Throughout this document, values are a machine-learned model's estimates of what the named functional would produce, not calculations or measurements. Some random noise has been added.

For a system consisting of Au at an interstitial site at the interface that Si(001) forms with W (bcc) (remark: an idealized interface), the surrogate r2SCAN meta-GGA segregation energy (negative when the best interface site is more stable than a site inside the semiconductor) is -3.1 eV.
For an extra N atom between lattice sites placed at the HfGe$_2$ (C49)-on-Ge(001) interface (remark: an idealized interface), the interfacial dopant segregation energy expected from surrogate r2SCAN meta-GGA is -3.1 eV.
For Sn at a site normally held by Si at the interface that Si(111) forms with YPb$_2$ (remark: an idealized interface), surrogate r2SCAN meta-GGA gives the solute segregation energy (energy with the dopant at its preferred interface site less that with it in the semiconductor) as -0.53 eV.
Based on surrogate r2SCAN meta-GGA, the interfacial segregation energy (energy at the preferred interface site, taking the semiconductor interior as zero) for ErSi on Ge(001) with Fe at an interstitial site at the interface (remark: an idealized interface) is estimated at -2.4 eV.
The entry for the (Cr_Si–Sc_Si) defect complex in Si-I records the surrogate HSE06 hybrid DFT complex binding energy for neutral defects (> 0 is attractive) as about 2.0 eV.
In the case of an interface holding an amount of Mg equivalent to 0.95 ML between Al$_3$Sc(111) and C49-structured TiSi$_2$(001) (remark: not checked against measurements), the relaxed separation work (lower of the values for leaving the impurity on the film or on the substrate) from surrogate r2SCAN meta-GGA is about 1.6 J m⁻².
